Estimates, from a fitted model

Columns: ML-estimated band-gap energy [eV]; ML-estimated melting point [K]; ML-estimated atomic volume [Å^3]
MnNiBa3O6 1.75, 1788, 14.94
La1.8Mn0.2Se3 [Pnma, orthorhombic] 1.72, 1760, 26.5
K2Ge3Sb2S10 2.38, 826, 25.8
Li2SiSeO6 [Pnn2, orthorhombic] 5.57, 1035, 10.39
Ag3InTe3 0.76, 922, 28.1
Cu3As6Se10F 1.37, 674, 23.8
CdGdCsS3 3.51, 1486, 28.3
Na5S4B2WN3 2.81, 975, 18.83
RbSc2.85Ho0.15Cl2O4 5.33, 1838, 17.70
InAgMo2S8 1.50, 1039, 21.7
As2S2.5Se0.5 2.16, 600, 24.1
AgAlGeS4 3.08, 1111, 21.9
DyGa3S6 2.77, 1348, 21.5
In3Cs5Se7 2.70, 1072, 37.9
Mn2TeO 1.83, 1400, 18.67
Zn0.57Cd0.43Te 1.90, 1298, 30.2